Surrogate-model predictions

zinc-blende ZnS [F-43m], interstitial nitrogen atom next to a calcium substitutional on zinc (N$_\text{i}$–Ca$_\text{Zn}$); estimated HSE06; binding energy of the complex for Ca$_\text{Zn}^{0}$ + N$_\text{i}^{2+}$ -> (Ca$_\text{Zn}$-N$_\text{i}$)$^{2+}$ (positive = bound): 0.36 eV